| Compound | Method | Remark | Result |
|---|---|---|---|
| InGaAs (In content 31.25%)/Al0.5Ga0.5As0.625Sb0.375 interface, pseudomorphic on InP(001) | ML-HSE06+SOC | this method failed a lab check | valence-band edge of In0.3125Ga0.6875As above that of Al0.5Ga0.5As0.625Sb0.375 -0.05 eV |
| AlGaSb (Al content 87.5%)/In0.25Al0.25Ga0.5As0.25Sb0.75 interface, pseudomorphic on GaSb(001) | ML-HSE06+SOC | this method failed a lab check | valence-band edge of Al0.875Ga0.125Sb above that of In0.25Al0.25Ga0.5As0.25Sb0.75 -0.17 eV |
| InAlSb (In content 18.75%)/InGaSb (In content 37.5%) interface, pseudomorphic on AlSb(001) | ML-HSE06+SOC | this method failed a lab check | valence-band edge of In0.1875Al0.8125Sb above that of In0.375Ga0.625Sb -0.42 eV |
| GaSb/In0.1875Al0.125Ga0.6875Sb interface, pseudomorphic on InAs0.5625P0.4375(001) | ML-HSE06+SOC | this method failed a lab check | valence-band edge of GaSb above that of In0.1875Al0.125Ga0.6875Sb -0.02 eV |
| InGaAs (In content 87.5%)/InSb interface, pseudomorphic on GaSb(001) | ML-HSE06+SOC | this method failed a lab check | valence-band edge of In0.875Ga0.125As above that of InSb -0.85 eV |
| AlAsSb (Sb content 31.25%)/HgZnSe (Hg content 50%) interface, pseudomorphic on GaAs(001) | ML-HSE06+SOC | this method failed a lab check | valence-band edge of AlAs0.6875Sb0.3125 above that of Hg0.5Zn0.5Se 0.51 eV |
| ZnSeTe (Te content 12.5%)/AlAsP (P content 68.75%) interface, pseudomorphic on InP(001) | ML-HSE06+SOC | this method failed a lab check | valence-band edge of ZnSe0.875Te0.125 above that of AlAs0.3125P0.6875 -0.09 eV |
| InAs/In0.8125Al0.1875As0.3125Sb0.6875 interface, pseudomorphic on In0.375Ga0.625Sb(001) | ML-HSE06+SOC | this method failed a lab check | valence-band edge of InAs above that of In0.8125Al0.1875As0.3125Sb0.6875 -0.27 eV |